Formula & Space group & Case & Method & E_vac − E_VBM [eV] \\
\hline
Y3Cu3Sb4 & I-43d & (100) slab & ML-r²SCAN & 4.10 \\
I3In(O2)3 & R32 & (0001) slab & ML-r²SCAN & 5.55 \\
Y4As2Se3 & P63/mmc & (11-20) slab & ML-r²SCAN & 4.41 \\
K2MgGeO4 & I-42m & (102) slab & ML-r²SCAN & 4.22 \\